Q: What does ML-r2SCAN+rVV10 with HSE06 band edges give for a tetragonal IrO2(110)/orthorhombic YBO3(100) stack (remark: this method failed a lab check)?
A: The n-type SBH is 4.4 eV.

Q: What does ML-r2SCAN+rVV10 with HSE06 band edges give for Fm-3m Co(111) on F-43m ZnTe(111)B, fit 2 (remark: this method failed a lab check)?
A: The n-type SBH is 1.3 eV.

Q: What does ML-r2SCAN+rVV10 with HSE06 band edges give for a tetragonal Pd4Se(100)/orthorhombic BaCu2Se2(100) stack (remark: this method failed a lab check)?
A: The n-type SBH is 1.1 eV.

Q: What does ML-r2SCAN+rVV10 with HSE06 band edges give for an orthorhombic CaAg(111)/trigonal Sm2O2S(01-11) stack, lattice match 2 (remark: this method failed a lab check; 4f levels left out)?
A: The n-type SBH is 0.7 eV.

Q: What does ML-r2SCAN+rVV10 with HSE06 band edges give for a hexagonal Ti2AlC(0001)/trigonal TiS2(0001) stack (remark: this method failed a lab check)?
A: The n-type SBH is 0.2 eV.

Task: estimate the ML-r2SCAN+rVV10 with HSE06 band edges result for a cubic PtSn2(111)/tetragonal InGaAs2(112) [zincblende (110)] stack (remark: this method failed a lab check).
Answer: n-type SBH 0.2 eV

Task: estimate the ML-r2SCAN+rVV10 with HSE06 band edges result for Pm-3m Cu3Au(100) on P4/nmm SnO(001) (remark: this method failed a lab check).
Answer: n-type SBH -0.2 eV

Task: estimate the ML-r2SCAN+rVV10 with HSE06 band edges result for a rhombohedral Sb(0001)/rhombohedral ZnSnO3(11-20) stack (remark: this method failed a lab check).
Answer: n-type SBH 0.0 eV

Q: What does ML-r2SCAN+rVV10 with HSE06 band edges give for Fm-3m CoSi2(111) on Cmcm BaCu4S3(011) (remark: this method failed a lab check)?
A: The n-type SBH is 0.3 eV.

Task: estimate the ML-r2SCAN+rVV10 with HSE06 band edges result for an orthorhombic FeAl6(111)/hexagonal BaAgSb(10-10) stack (remark: this method failed a lab check).
Answer: n-type SBH 0.5 eV

Task: estimate the ML-r2SCAN+rVV10 with HSE06 band edges result for a rhombohedral LaCuO3(01-12)/cubic MgAl2O4(110) stack (remark: this method failed a lab check).
Answer: n-type SBH 4.8 eV

Q: What does ML-r2SCAN+rVV10 with HSE06 band edges give for a cubic Al(111)/tetragonal Li2CN2(101) stack (remark: this method failed a lab check)?
A: The n-type SBH is 2.0 eV.

Q: What does ML-r2SCAN+rVV10 with HSE06 band edges give for a cubic TmTl(110)/tetragonal SmSF(001) stack (remark: this method failed a lab check; 4f levels left out)?
A: The n-type SBH is -0.4 eV.

Task: estimate the ML-r2SCAN+rVV10 with HSE06 band edges result for a TaN(10-10) (P-6m2)/orthorhombic BaGeO3(001) stack, lattice match 2 (remark: this method failed a lab check).
Answer: n-type SBH 1.3 eV

Q: What does ML-r2SCAN+rVV10 with HSE06 band edges give for a hexagonal RhTe(10-10)/orthorhombic ZrGeTe4(010) stack (remark: this method failed a lab check)?
A: The n-type SBH is 0.6 eV.

Task: estimate the ML-r2SCAN+rVV10 with HSE06 band edges result for a hexagonal Re(10-11)/monoclinic Y2GeO5(20-1) stack (remark: this method failed a lab check).
Answer: n-type SBH 1.7 eV

Task: estimate the ML-r2SCAN+rVV10 with HSE06 band edges result for a cubic NdTe(100)/orthorhombic CaSnO3(001) stack (remark: this method failed a lab check; 4f levels left out).
Answer: n-type SBH 0.1 eV

Task: estimate the ML-r2SCAN+rVV10 with HSE06 band edges result for a hexagonal NbSi2(10-10)/orthorhombic SrBi2Ta2O9(100) stack (remark: this method failed a lab check).
Answer: n-type SBH 0.7 eV

Task: estimate the ML-r2SCAN+rVV10 with HSE06 band edges result for a cubic HoTe(100)/orthorhombic P2O5(100) stack (remark: this method failed a lab check; 4f levels left out).
Answer: n-type SBH 0.5 eV

Task: estimate the ML-r2SCAN+rVV10 with HSE06 band edges result for a cubic Cr(100)/tetragonal Na2HgO2(001) stack (remark: this method failed a lab check).
Answer: n-type SBH 1.2 eV

Q: What does ML-r2SCAN+rVV10 with HSE06 band edges give for a cubic Li(110)/tetragonal LaOCl(001) stack (remark: this method failed a lab check)?
A: The n-type SBH is 0.5 eV.

Task: estimate the ML-r2SCAN+rVV10 with HSE06 band edges result for P4/mmm TiAlN2(001) [rock salt (100)] on F-43m ZnSe(110) (remark: this method failed a lab check).
Answer: n-type SBH 0.4 eV

Q: What does ML-r2SCAN+rVV10 with HSE06 band edges give for a cubic Pt(100)/tetragonal HgCdTe2(001) [zincblende (100)] stack (remark: this method failed a lab check)?
A: The n-type SBH is -0.2 eV.

Task: estimate the ML-r2SCAN+rVV10 with HSE06 band edges result for a hexagonal Zn(0001)/tetragonal CuBS2(103) stack (remark: this method failed a lab check).
Answer: n-type SBH 1.4 eV

Task: estimate the ML-r2SCAN+rVV10 with HSE06 band edges result for a tetragonal YSi2(001)/tetragonal HgCdTe2(001) [zincblende (100)] stack (remark: this method failed a lab check).
Answer: n-type SBH -0.1 eV

Task: estimate the ML-r2SCAN+rVV10 with HSE06 band edges result for a cubic Ir(111)/hexagonal AlN(10-10) stack (remark: this method failed a lab check).
Answer: n-type SBH 3.4 eV

Task: estimate the ML-r2SCAN+rVV10 with HSE06 band edges result for a hexagonal Mg(10-10)/orthorhombic GdAlO3(100) stack, lattice match 2 (remark: this method failed a lab check; 4f levels left out).
Answer: n-type SBH 2.1 eV

Task: estimate the ML-r2SCAN+rVV10 with HSE06 band edges result for a cubic LaMg3(111)/cubic BAs(110) stack, lattice match 3 (remark: this method failed a lab check).
Answer: n-type SBH 1.3 eV

Q: What does ML-r2SCAN+rVV10 with HSE06 band edges give for Pnma ZrGe(010) on P63mc PbI2(0001) [4H polytype] (remark: this method failed a lab check)?
A: The n-type SBH is -0.4 eV.

Task: estimate the ML-r2SCAN+rVV10 with HSE06 band edges result for a hexagonal Cr2AlC(0001)/orthorhombic LiC(011) stack (remark: this method failed a lab check).
Answer: n-type SBH 0.6 eV

Task: estimate the ML-r2SCAN+rVV10 with HSE06 band edges result for P4/nmm ZrSiSe(001) on P63/mmc InSe(0001) (remark: this method failed a lab check).
Answer: n-type SBH 0.3 eV

Q: What does ML-r2SCAN+rVV10 with HSE06 band edges give for a cubic Cu(100)/orthorhombic Mg2SiO4(100) stack (remark: this method failed a lab check)?
A: The n-type SBH is 3.2 eV.